Rough figures, taken from calculations and perturbed at random.

Going by approximate r2SCAN+rVV10 with HSE06 band edges, the conduction band step from BaTiO3 to Sb2S3 for Amm2 BaTiO3 (010) with a Pnma Sb2S3 (100) overlayer should be about -0.1 eV.
Approximate r2SCAN+rVV10 with HSE06 band edges conduction band step from GeS to Ba3V2O8 for Pnma GeS (100) with a R-3m Ba3V2O8 (01-15) overlayer: about 1.0 eV.
Approximate r2SCAN+rVV10 with HSE06 band edges | F-43m GaSb (110) with a R-3m CuInO2 (01-12) overlayer | conduction band step from GaSb to CuInO2 | about -0.34 eV
For F-43m AlSb(110) on Cmcm BaPdS2(110), approximate r2SCAN+rVV10 with HSE06 band edges gives the conduction band step from BaPdS2 to AlSb as about 1.65 eV.
The approximate r2SCAN+rVV10 with HSE06 band edges data give the conduction band step from PrScO3 to Al2O3 for Pnma PrScO3 (101) with a C2/m Al2O3 (100) overlayer (remark: 4f levels left out) as about 0.09 eV.
